ZrNi2Si2/AlSb(001) contact / ML-DFT (r2SCAN) / interfacial energy σ: 1.11 J/m2
Tl/InP(100) contact / ML-DFT (r2SCAN) / interfacial energy σ: 0.64 J/m2
Cr3Si/6H-SiC(0001) contact / ML-DFT (r2SCAN) / interfacial energy σ: 2.74 J/m2
Pb on diamond(110) / ML-DFT (r2SCAN) / interfacial energy σ: 4.38 J/m2
HfSi/CdTe(110) contact / ML-DFT (r2SCAN) / interfacial energy σ: 0.98 J/m2
La5Si3/AlN(10-10) contact / ML-DFT (r2SCAN) / interfacial energy σ: 1.39 J/m2
MgEr/ZnO(0001) contact / ML-DFT (r2SCAN) / interfacial energy σ: -7.10 J/m2
BaSi6/Si(111) contact, with interfacial N / ML-DFT (r2SCAN) / interfacial energy σ: -0.58 J/m2
Au3Cu/CdS(10-10) contact / ML-DFT (r2SCAN) / interfacial energy σ: 0.72 J/m2
TiCr2/InAlAs2(110) contact / ML-DFT (r2SCAN) / interfacial energy σ: 0.54 J/m2
RuGa on Si(110), with segregated Ba / ML-DFT (r2SCAN) / interfacial energy σ: -0.23 J/m2
ZrRu2 on InGaAs2(110) / ML-DFT (r2SCAN) / interfacial energy σ: 0.40 J/m2